# Approximate values from a learned model for real and hypothetical materials

ML-r²SCAN with spin–orbit coupling gives BaSr2(PO4)2 in R3m a valence-band spin splitting Δv of 0.01 meV. ML-r²SCAN predicts that Si7Ti in Fm-3m has an average sound speed v_avg of 5.32 km/s. ML-r²SCAN gives Zr3Ni2Fe in P4/mmm a fraction of daylight transmitted by a 10-nm-thick film of 27.8 %. ML-HSE06 with spin–orbit coupling gives the interface of GaAsSb (Sb content 93.75%) with In0.5625Ga0.4375As0.875Sb0.125 grown on GaSb(001) a predicted band gap Eg of In0.5625Ga0.4375As0.875Sb0.125 of 0.207 eV. ML-r²SCAN predicts that ThAgZn in P4/nmm has a highest plasma frequency ωp in any direction of 4.11 eV. ML-r²SCAN+U shifted to the HSE06 gap predicts that TmTiO4 in I4122 has a static index of refraction (electronic only) of 2.07. ML-r²SCAN predicts that Pd2HfGe in Cmcm has a DOS at EF with SOC of 0.550 per eV per atom. ML-r²SCAN shifted to the HSE06 gap predicts that CuInZrSe2Te in Cmcm has a predicted offset of the absorption onset above the band gap of 0.169 eV. ML-r²SCAN gives La3Ta7Co4Ir4Rh in P4/mmm an interband contribution to ε2 at 1.25 eV of 29.2. ML-r²SCAN with spin–orbit coupling predicts that (C4H4N2)(C6H2O4F2) in P-1 has a SOC-induced spin-splitting parameter α (conduction band) of 0.0000 eV Å. ML-r²SCAN predicts that BaTa2O5 in P-3m1 has an interband contribution to ε2 at 1.5 eV of 1.51. ML-r²SCAN+rVV10 gives Na2LiCu2Cl7 in P63 a vibrational contribution to the free energy at 100 K of 26.0 meV/atom. ML-r²SCAN gives La4Mg7Al5Cu2 in P63/mcm an interband contribution to ε2 at 1 eV of 44.3. ML-r²SCAN+rVV10 gives C9H6Cu3O9 in P21/m an elastic stiffness constant C13 of 27 GPa. ML-r²SCAN predicts that HfCu7Lu2 in I4/mmm has a total density of states (TDOS) at EF of 0.472 per eV per atom. ML-r²SCAN+U predicts that RbNaPuBr6 in P-31c has a magnetic moment per atom of 0.437 μ_B/atom.